Surrogate-model predictions (not simulated directly):

## ScHf6Ta in Amm2, No. 38
ML-DFT (r2SCAN) results
reflectivity (650 nm): 55.9 %